Estimates for ideal, clean interfaces

Crystal  Method  Remark  Work of separation [J/m2]
hexagonal Ru (0001) on a hexagonal GaS (0001) substrate  estimated r2SCAN+rVV10  this method failed a lab check: work of separation  1.2
R-3m As(0001) on C2/m Pt3Si(11-1)  estimated r2SCAN+rVV10  -  1.5
I-4 ZnGa2Se4(100) on I-42m Cu2WS4(001)  estimated r2SCAN+rVV10  -  0.2
α-MoB (001) on a tetragonal SnO (001) substrate  estimated r2SCAN+rVV10  this method failed a lab check: work of separation  1.3
hexagonal Zr5Al3C (10-11) on a rhombohedral RbErS2 (10-14) substrate  estimated r2SCAN+rVV10  this method failed a lab check: work of separation  1.3
tetragonal Cr5B3 (001) on a monoclinic BiO2 (100) substrate  estimated r2SCAN+rVV10  this method failed a lab check: work of separation  5.3
hexagonal GaS (0001) on a tetragonal Cu2CdSiTe4 (001) substrate  estimated r2SCAN+rVV10  -  0.3
Ca (001)/TaB (101) (CrB type) interface  estimated r2SCAN+rVV10  this method has passed no lab check, and failed one on pairs that react  2.2
trigonal IrGe4 (0001) on a monoclinic Ni3Sn4 (100) substrate  estimated r2SCAN+rVV10  -  2.6
Fm-3m BaTe(100) on F-43m BN(110)  estimated r2SCAN+rVV10  -  0.5
pyrite-type PdAs2 (110) on a rhombohedral PdCoO2 (01-12) substrate  estimated r2SCAN+rVV10  -  1.5
rhombohedral BiI3 (0001) on a trigonal Ge2Sb2Te5 (0001) substrate  estimated r2SCAN+rVV10  -  0.3
hexagonal Nb3S4 (11-20) on a L12 Ni3Si (100) substrate  estimated r2SCAN+rVV10  -  2.4
orthorhombic W2C (010) on a kagome CoSn (20-21) substrate  estimated r2SCAN+rVV10  -  3.6
SiC (110) (F-43m) on a cubic PbS (110) substrate  estimated r2SCAN+rVV10  -  1.9
Pm-3m CoAl(100) on Fd-3m Si(100)  estimated r2SCAN+rVV10  this method failed a lab check: work of separation  6.3